Estimated by a model fitted to DFT

Formula & Case & Method & Result \\
\hline
c-Si & N$_{Si}$-Fe$_{i}$ complex & ML-estimated HSE & E$_{b}$ for (N$_{Si}$-Fe$_{i}$)$^{0}$ from N$_{Si}^{0}$ + Fe$_{i}^{0}$ (isolated defects minus complex) 1.31 eV \\
monoclinic HfO$_{2}$ & Na$_{Hf}$-Li$_{i}$ complex & estimated HSE & E$_{b}$ for (Na$_{Hf}$-Li$_{i}$)$^{-2}$ from Na$_{Hf}^{-3}$ + Li$_{i}^{+1}$ (isolated defects minus complex) 1.47 eV \\
monoclinic ZrO$_{2}$ & Mo$_{Zr}$-Y$_{Zr}$ complex & ML-HSE & E$_{b}$ for (Mo$_{Zr}$-Y$_{Zr}$)$^{-1}$ from Mo$_{Zr}^{0}$ + Y$_{Zr}^{-1}$ (isolated defects minus complex) 0.09 eV \\
4H-SiC & Bi$_{C}$-Na$_{Si}$ complex & ML-estimated HSE & E$_{b}$ for (Bi$_{C}$-Na$_{Si}$)$^{-2}$ from Bi$_{C}^{+1}$ + Na$_{Si}^{-3}$ (isolated defects minus complex) 2.54 eV \\
sapphire (Al$_{2}$O$_{3}$) & Ag$_{Al}$-Y$_{Al}$ complex & ML-estimated HSE & E$_{b}$ for (Ag$_{Al}$-Y$_{Al}$)$^{0}$ from Ag$_{Al}^{0}$ + Y$_{Al}^{0}$ (isolated defects minus complex) 0.49 eV \\
w-AlN & B$_{Al}$-O$_{N}$ complex & ML-predicted HSE & E$_{b}$ for (B$_{Al}$-O$_{N}$)$^{-1}$ from B$_{Al}^{0}$ + O$_{N}^{-1}$ (isolated defects minus complex) 0.9 eV \\